Machine-learning estimates, not calculations

With ML-predicted hybrid DFT (HSE06), we obtain for Fe on Hf's site next to Si on Hf's site in monoclinic HfO2 (P21/c) an association energy for Fe_Hf⁺¹ + Si_Hf⁺¹ + h⁺ ⇌ (Fe_Hf-Si_Hf)⁺³ (positive means attraction) of 0.13 eV.
With ML-predicted DFT (r2SCAN), we obtain for Mg migration by the interstitial mechanism in Al2O3 (R-3c) (corundum, charge 0) a migration barrier of 1.81 eV.
Calculations on a complex of a F-for-Si substitution and a B-for-C substitution in 4H-SiC with surrogate hybrid DFT (HSE06) (remark: shallow levels aren't counted) yield a donor level (+1/0) above Ev of 1.21 eV.
Calculations on a complex of C at an interstitial site and an Ag-for-Zr substitution in m-ZrO2 with ML-predicted hybrid DFT (HSE06) (remark: shallow levels aren't counted) yield a transition level (+1/−2) above Ev of 3.48 eV.
Calculations on a complex of a Ga vacancy defect and a P-for-Ga substitution in cubic GaAs with ML-estimated hybrid DFT (HSE06) yield an association energy for neutral defects (positive means attraction) of 2.43 eV.
Calculations on a complex of a Zn-for-Si substitution and a Br-for-O substitution in quartz (SiO2) (P3221) with ML-predicted hybrid DFT (HSE06) yield an association energy for EF at the VBM (positive means attraction) of 2.07 eV.
With surrogate hybrid DFT (HSE06), we obtain for a complex of a Si-for-Al substitution and a La-for-Al substitution in wurtzite AlN (P63mc) (remark: shallow levels aren't counted) a donor level (+1/0) above Ev of 5.33 eV.
Calculations on Ni on Ga's site next to interstitial Cl in beta-Ga2O3 (C2/m) with surrogate hybrid DFT (HSE06) yield an association energy for Ni_Ga⁻¹ + Cl_i⁻¹ ⇌ (Ni_Ga-Cl_i)⁻² (positive means attraction) of 0.15 eV.